Calculated results with some random noise added

Calculations on the C_N-Li_i complex in wurtzite GaN with approximate HSE06 yield a binding energy (positive if they attract) (C_N(-1) + Li_i(+1) → C_N–Li_i(0)) of 0.55 eV.

Calculations on substitutional C on the N site immediately neighbouring a vacant B site in bulk hexagonal BN with approximate HSE06 (remark: C_N–v_B(+2) can rearrange into a lower defect; C_N–v_B can rearrange into a lower defect; v_B can rearrange into a lower defect) yield a fixed-charge binding energy for C_N(+1) + v_B(0) + h⁺ → C_N–v_B(+2) of 7.2 eV.